ML-r2SCAN+rVV10 predicts that Cs2K2MgSb2 (R-3m, rhombohedral) has a mean electron effective mass of 0.239 m_e.